Estimated by a model fitted to DFT

Zr(10$\bar{1}$1) (P6$_3$/mmc) with a LaGa$_2$(0001) (P6/mmm) overlayer by ML-r²SCAN+rVV10 => interface separation energy 3.12 J m-2
SrMg(100) (Pm$\bar{3}$m) with a TiSe(10$\bar{1}$0) (P6$_3$/mmc) overlayer by ML-r²SCAN+rVV10 => interface separation energy 1.33 J m-2
P42/n Zr3Si(100) on P4mm BaTiO3(100) by ML-r²SCAN+rVV10 (remark: this method failed a lab check: work of separation) => interface separation energy 2.97 J m-2
InSb(110) (F$\bar{4}$3m) with a ThN(111) (Fm$\bar{3}$m) overlayer by ML-r²SCAN+rVV10 (remark: this method failed a lab check: work of separation) => interface separation energy 2.02 J m-2
Fm-3m Au(100) on Cmcm YSi(001) by ML-r²SCAN+rVV10 => interface separation energy 2.9 J m-2
SrAu$_2$O$_4$(100) (I4$_1$/a) with an AlGaN$_2$(110) (Pmc2$_1$) [wurtzite (10-10)] overlayer by ML-r²SCAN+rVV10 => interface separation energy 2.5 J m-2
ZrTe$_5$(010) (Cmcm) with a PtTe$_2$(0001) (P$\bar{3}$m1) overlayer by ML-r²SCAN+rVV10 => interface separation energy 0.27 J m-2
LaGaO$_3$(100) (Pnma) with a FeAs$_2$(010) (Pnnm) overlayer by ML-r²SCAN+rVV10 => interface separation energy 0.56 J m-2
Y$_5$Si$_3$(0001) (P6$_3$/mcm) with a Ti(0001) (P6$_3$/mmc) overlayer by ML-r²SCAN+rVV10 => interface separation energy 3.03 J m-2
Bi$_2$Te$_2$S(0001) (R$\bar{3}$m) with a SrAgP(0001) (P6$_3$/mmc) overlayer by ML-r²SCAN+rVV10 => interface separation energy 0.9 J m-2
Fm-3m K2PtCl6(100) on P-31m Li2ZrF6(10-10) by ML-r²SCAN+rVV10 => interface separation energy 0.22 J m-2
GaBO$_3$(10$\bar{1}$1) (R$\bar{3}$c) with a NbIr(101) (P4/mmm) overlayer by ML-r²SCAN+rVV10 (remark: this method failed a lab check: work of separation) => interface separation energy 1.96 J m-2
ScB$_{12}$(100) (Fm$\bar{3}$m) with a HfMo$_2$(110) (Fd$\bar{3}$m) overlayer by ML-r²SCAN+rVV10 => interface separation energy 5.36 J m-2
BAs(110) (F$\bar{4}$3m) with a K$_2$SnCl$_6$(110) (Fm$\bar{3}$m) overlayer by ML-r²SCAN+rVV10 => interface separation energy 0.47 J m-2
Ba$_3$As$_{14}$(010) (P2$_1$/c) with a SrGd$_2$O$_4$(001) (Pnma) overlayer by ML-r²SCAN+rVV10 => interface separation energy 0.77 J m-2
CuAl$_2$(101) (I4/mcm) with a Zn(10$\bar{1}$0) (P6$_3$/mmc) overlayer by ML-r²SCAN+rVV10 => interface separation energy 2.09 J m-2